Surrogate-model predictions

beta-Si3N4, Te_N-V_Si pair by ML-estimated HSE06 (remark: shallow levels aren't counted) => -1/-2 level relative to the VBM 3.44 eV
monoclinic ZrO2, C on O's site next to a vacancy of Zr by estimated HSE06 (remark: shallow levels aren't counted) => +2/0 charge-state transition energy above the VBM 2.76 eV
zinc-blende GaP, Si substituting for Ga next to Ti replacing a Ga atom by ML-estimated HSE06 (remark: shallow levels aren't counted) => (+2/+1) level measured from the valence band maximum 0.62 eV
hexagonal La2O3, Y in place of one La atom beside Mn on the La site by ML-HSE06 (remark: shallow levels aren't counted) => transition level above valence band (-2/-3) 5 eV
monoclinic Ga2O3, Mn_i interstitial beside substitutional Mo on the Ga sublattice by estimated HSE06 (remark: shallow levels aren't counted) => ε(+4/+3) referenced to the valence band edge 1.56 eV
ceria (CeO2) (space group Fm-3m), C at a site normally held by O and Se on the O sublattice on neighbouring sites by surrogate HSE06 (remark: shallow levels aren't counted) => thermodynamic +8/+6 level above the valence band 0.59 eV
zinc-blende SiGe (space group F-43m), complex of Ag in place of one Si atom and B at a Si site, an ordered alloy by ML-HSE06 (remark: shallow levels aren't counted) => 0/-1 charge-state transition energy above the VBM 0.23 eV
polar orthorhombic HfO2, boron atom occupying a hafnium site paired with silicon at a hafnium site by ML-HSE06 (remark: shallow levels aren't counted) => position of the -1/-3 level above the VBM 5.11 eV